Estimates for ideal, clean interfaces

tetragonal SrGa4(103)/cubic MgPd(110) junction / estimated r2SCAN+rVV10 / interface separation energy: 1.86 J/m^2
P42/mnm RuO2(110) on Pnma Cr3C2(001) / estimated r2SCAN+rVV10 / interface separation energy: 3.84 J/m^2
tetragonal FePd(001)/defect chalcopyrite ZnIn2Se4(100) junction / estimated r2SCAN+rVV10 (remark: this method failed a lab check: work of separation) / interface separation energy: 1.7 J/m^2
tetragonal SrAu2O4(112)/cubic MgSe2(110) junction / estimated r2SCAN+rVV10 / interface separation energy: 1.93 J/m^2
W5Si3(101) (W5Si3 type)/AgMg(110) interface / estimated r2SCAN+rVV10 (remark: this method has passed no lab check, and failed one on pairs that react) / work of interfacial separation per unit area: 2.51 J/m^2
Fd-3m ZnCr2O4(110) on Pnma LaYO3(100) / estimated r2SCAN+rVV10 / interface separation energy: 2.66 J/m^2
Pmc21 AlGaN2(010) [wurtzite (10-10)] on Pmn21 Cu2MgSiSe4(010) / estimated r2SCAN+rVV10 / interface separation energy: 0.68 J/m^2
SiO2(100) (rutile structure)/K(110) interface / estimated r2SCAN+rVV10 (remark: this method failed a lab check: a work of adhesion's change between two substrates) / work of interfacial separation per unit area: 0.78 J/m^2
Fm-3m LaS(100) on I4/mmm Na4OI2(001) / estimated r2SCAN+rVV10 (remark: this method failed a lab check: work of separation) / interface separation energy: 0.28 J/m^2
orthorhombic HfSi(210)/cubic Nb3Ge(100) junction / estimated r2SCAN+rVV10 / interface separation energy: 3.88 J/m^2
hexagonal NiSb(10-11)/L10 MnPt(110) junction / estimated r2SCAN+rVV10 / interface separation energy: 3 J/m^2
tetragonal Ti5Te4(110)/C15 YRh2(100) junction / estimated r2SCAN+rVV10 / interface separation energy: 1.79 J/m^2